Values estimated by a neural network (not first-principles results):

1. (022̄1) AlSi₃N₅ surface (space group R3m, #160), from the bulk band edges: ML-HSE IP 6.40 eV
2. Si-H-C glass (37 at.% H and 7 at.% C, balance Si, 1.956 g/cc): ML-r2SCAN+rVV10 (remark: a learned potential made the glass) energy of formation 0.16 eV/atom
3. VSi2 on O-terminated diamond(111): ML-r²SCAN interface energy -3.67 J m-2
4. La2CoZnBi (space group P3m1): ML-r2SCAN+rVV10 predicted energy band gap 0.00 eV
5. perovskite sodium magnesium trifluoride (space group Pnma, #62): ML-r²SCAN static εr 7.1
6. Ge–Si₀.₉₆₈₇₅Sn₀.₀₃₁₂₅ heterointerface (substrate: Si(001)): ML-HSE06 with spin–orbit coupling (remark: this method failed a lab check) VBM of Ge relative to Si₀.₉₆₈₇₅Sn₀.₀₃₁₂₅ 0.93 eV
7. IrSnSe2 (space group R-3m): ML-HSE predicted energy band gap 0.00 eV
8. S₆O₁₈ (space group R3̄, #148), S/O site exchange, charge: 0: ML-r²SCAN close anti-site pair energy 4.24 eV
9. AuSc₂N (space group Cmcm, #63): ML-r²SCAN (remark: without LO-TO splitting) top zone-centre optical mode 528 cm⁻¹
10. glassy Ti₀.₆₇W₀.₁₈Al₀.₁₅: ML-r²SCAN (remark: a learned potential made the glass; the modulus is about 15% above a fully relaxed glass's) E 114 GPa
11. I4/mmm Ca₂HfO₄(001) covered by Im3̄m V(100): ML-r2SCAN+rVV10 (remark: this method failed a lab check) interfacial work of separation 1.72 J m-2
12. NiSi₂(111)–antimonene monolayer interface: ML-r2SCAN+rVV10 with HSE06 band edges (remark: this method failed a lab check) electron injection barrier 0.89 eV